Estimated by a model fitted to DFT

Task: estimate the surrogate HSE06 result for Cu occupying one Si site next to the Li interstitial in 4H-SiC.
Answer: binding energy (attraction positive) for Cu_Si(-3) + Li_i(+1) → Cu_Si–Li_i(-2) 2.46 eV

Task: estimate the surrogate HSE06 result for the nearest-neighbour configuration of a single Zn vacancy and one As atom in place of a host Ga atom in InGaZnO4 (P2/m) (an ordered alloy).
Answer: binding energy associated with As_Ga(+2) + v_Zn(-1) → As_Ga–v_Zn(+1) 1.17 eV

Task: estimate the ML-estimated HSE06 result for the Si_W-Zr_W pair in 2H-WSe2 (P63/mmc).
Answer: binding energy at E_F = mid-gap -0.03 eV

Task: estimate the ML-estimated HSE06 result for one Zn atom in place of a host Zr atom with substitutional La on the Zr site as its nearest neighbour in monoclinic ZrO2.
Answer: association energy for La_Zr(-1) + Zn_Zr(0) → La_Zr–Zn_Zr(-1) 1.24 eV

Q: What does surrogate HSE06 give for the 1NN complex of the Na_i defect with Cu at a site normally held by Si in α-quartz SiO2 (P3221)?
A: The binding energy at E_F = the conduction band's bottom is 1.38 eV.

Q: What does surrogate HSE06 give for a vacancy of As next to interstitial Na in zinc-blende GaAs?
A: The complex binding energy for total charge 0 is 0.81 eV.

Q: What does surrogate HSE06 give for a complex of a Fe atom occupying an Al site and an O_i interstitial in α-Al2O3?
A: The binding energy (positive if they attract) (Fe_Al(-1) + O_i(-2) → Fe_Al–O_i(-3)) is -0.06 eV.

Q: What does surrogate HSE06 give for Se replacing an O atom beside a Cl atom occupying an O site in rutile GeO2?
A: The binding energy (positive if they attract) (Cl_O(+1) + Se_O(0) → Cl_O–Se_O(+1)) is 0.2 eV.

Task: estimate the surrogate HSE06 result for the nearest-neighbour pair of interstitial Si and an extra C atom between lattice sites in diamond cubic Si (Fd-3m).
Answer: pair binding energy for a Fermi level at the conduction band's bottom 3.09 eV

Q: What does ML-predicted HSE06 give for the Al_Mo-W_Mo complex in bulk 2H-MoS2?
A: The binding energy with pair and constituents neutral is -0.12 eV.

Q: What does estimated HSE06 give for Y occupying one Be site adjacent to Lu substituting for Be in wurtzite BeO (P63mc)?
A: The binding energy associated with Lu_Be(+1) + Y_Be(+1) → Lu_Be–Y_Be(+2) is -0.48 eV.

Task: estimate the ML-HSE06 result for a nearest-neighbor pair of a vacant lanthanum site and a tantalum atom occupying a lanthanum site in rhombohedral LaAlO3.
Answer: Fermi-level-dependent binding energy at the conduction band's bottom -0.13 eV

Task: estimate the ML-predicted HSE06 result for a F_N substitution paired with interstitial O in h-BN.
Answer: binding energy with pair and constituents neutral 5.81 eV

Task: estimate the surrogate HSE06 result for Al at a site normally held by In directly beside Ca at a site normally held by In in bixbyite In2O3.
Answer: binding energy of the complex formed via Al_In(+1) + Ca_In(+1) → Al_In–Ca_In(+2) 0.31 eV

Q: What does estimated HSE06 give for Cl substituting for O with La substituting for Ga as its nearest neighbour in β-Ga2O3?
A: The binding energy associated with Cl_O(+1) + La_Ga(0) → Cl_O–La_Ga(+1) is 0 eV.

Task: estimate the ML-predicted HSE06 result for Sr replacing a Zr atom beside Li replacing a Hf atom in HfZrO4 (Pc) (an ordered alloy).
Answer: charge-conserving binding energy for Li_Hf(-3) + Sr_Zr(-2) → Li_Hf–Sr_Zr(-5) -0.62 eV

Q: What does ML-HSE06 give for a complex of substitutional As on the Zn site and the V_Zn defect at nearest-neighbour separation in wurtzite ZnO?
A: The pair binding energy (As_Zn(+3) + v_Zn(-2) → As_Zn–v_Zn(+1)) is 3.12 eV.

Task: estimate the ML-HSE06 result for In on Ge's site next to interstitial C in germanium.
Answer: binding energy (positive if they attract) (In_Ge(-1) + C_i(+1) → In_Ge–C_i(0)) 0.76 eV

Task: estimate the estimated HSE06 result for an extra, interstitial beryllium atom beside indium substituting for germanium in zinc-blende SiGe (an ordered alloy).
Answer: binding energy (positive if they attract) (Fermi level at mid-gap) 0.59 eV

Task: estimate the ML-HSE06 result for Ti on Hf's site next to interstitial Mn in polar orthorhombic HfO2.
Answer: binding energy (positive if they attract) (Ti_Hf(-2) + Mn_i(-1) → Ti_Hf–Mn_i(-3)) 0.27 eV

Q: What does ML-predicted HSE06 give for Y at a Ga site beside P replacing a N atom in wurtzite GaN?
A: The energy released by the reaction P_N(+1) + Y_Ga(0) + 4 h⁺ → P_N–Y_Ga(+5) is 0.24 eV.

Q: What does estimated HSE06 give for the 1NN complex of Ni on the Ti sublattice with C at an interstitial site in antiferrodistortive SrTiO3?
A: The binding energy (Fermi level at the conduction band's bottom) is 0.26 eV.

Q: What does ML-HSE06 give for As occupying one Al site directly beside Hf on the Al sublattice in wurtzite AlN (P63mc)?
A: The charge-conserving binding energy for As_Al(-2) + Hf_Al(0) → As_Al–Hf_Al(-2) is 1.58 eV.

Task: estimate the ML-HSE06 result for Ga on Y's site next to Mo on Y's site in cubic Y2O3.
Answer: complex binding energy for total charge -2 0.6 eV

Task: estimate the ML-estimated HSE06 result for the Ga-on-P substitution paired with a single Cl interstitial at nearest-neighbour distance in zinc-blende InP.
Answer: equilibrium binding energy at mid-gap 0.88 eV

Q: What does ML-estimated HSE06 give for Ga on the Mg site next to I in place of one O atom in rock-salt MgO?
A: The binding energy (positive if they attract) (between neutral defects) is 2.46 eV.

Task: estimate the estimated HSE06 result for C at a site normally held by N in the first coordination shell of substitutional Be on the Si site in β-Si3N4.
Answer: binding energy (positive if they attract) (between neutral defects) 2.25 eV

Task: estimate the ML-HSE06 result for Na on the La sublattice next to the O monovacancy in A-La2O3.
Answer: binding energy (positive if they attract) (Na_La(-2) + v_O(-2) → Na_La–v_O(-4)) -0.41 eV

Q: What does surrogate HSE06 give for Li on Ca's site next to P on Ca's site in cubic CaF2?
A: The binding energy for all-neutral constituents is 5.91 eV.

Task: estimate the ML-estimated HSE06 result for the Sc_C-V_C pair in C (Fd-3m).
Answer: binding energy for all-neutral constituents 8.62 eV

Task: estimate the surrogate HSE06 result for the V_Ga defect directly beside one Hf atom in place of a host Ga atom in zinc-blende GaSb.
Answer: complex binding energy, Hf_Ga(+1) + v_Ga(-1) → Hf_Ga–v_Ga(0) 0.47 eV

Q: What does ML-HSE06 give for interstitial Cu beside substitutional Be on the B sublattice in zinc-blende BAs?
A: The charge-neutral pair binding energy is 2.58 eV.